Estimates from a network trained on simulations for known or invented materials:

Task: estimate the ML-r²SCAN result for Mg3CoIr2Pt3Au3 in F-43m.
Answer: interband ε2 (5 eV) 5.96

Task: estimate the ML-r²SCAN result for CaCoRuC2 in I-4m2.
Answer: interband ε2 (2 eV) 13.2